* Bi₂O₅Ti (Pnma), neutral oxygen monovacancy (VO), O-rich: ML-r²SCAN formation energy 3.69 eV
* Sr2Ag2O3 (I4/mmm), neutral Ag vacancy, Ag-rich: ML-r²SCAN formation energy 0.84 eV
* Mn₂Mo₃P (P4₁32), neutral phosphorus monovacancy (VP), P-rich: ML-r²SCAN formation energy 3.20 eV
* AlBa₈ (I4/mmm), neutral barium monovacancy (VBa), Ba-rich: ML-r²SCAN formation energy 0.71 eV
* Pd2Os (Pnma), neutral Pd vacancy, Pd-rich: ML-r²SCAN formation energy 1.45 eV
* AgBa₂Ge₄W₃ (P4̄m2), neutral silver monovacancy (VAg), Ag-rich: ML-r²SCAN formation energy 0.47 eV
* Ni₈PbSi₇ (P1̄), neutral nickel monovacancy (VNi), Ni-rich: ML-r²SCAN formation energy 1.59 eV
* NiRaS₂ (Cmcm), neutral nickel monovacancy (VNi), Ni-rich: ML-r2SCAN+rVV10 formation energy 1.20 eV
* AgPt₂Ti₂ (P4/mbm), neutral platinum monovacancy (VPt), Pt-rich: ML-r²SCAN formation energy 2.62 eV
* SrZn₂Si₂O₇·H₂O (Aea2), neutral hydrogen monovacancy (VH), H-rich: ML-r²SCAN formation energy 3.08 eV
* Ge₆Sc₅Zr₅ (Amm2), neutral germanium monovacancy (VGe), Ge-rich: ML-r²SCAN formation energy 3.69 eV
* FeLaPbPr (F4̄3m), neutral lead monovacancy (VPb), Pb-rich: ML-r²SCAN formation energy 2.31 eV
* Bi₂CdIr₂Zr (I4̄2d), neutral cadmium monovacancy (VCd), Cd-rich: ML-r²SCAN formation energy 1.62 eV
* C₄Ru₈S₃ (C2/m), neutral sulfur monovacancy (VS), S-rich: ML-r²SCAN formation energy 2.23 eV
* YbPd2Se2 (I4/mmm), neutral Pd vacancy, Pd-rich: ML-r²SCAN formation energy 0.23 eV
* Cu₅Ge₂S₇ (Cmmm), neutral copper monovacancy (VCu), Cu-rich: ML-r²SCAN formation energy 0.89 eV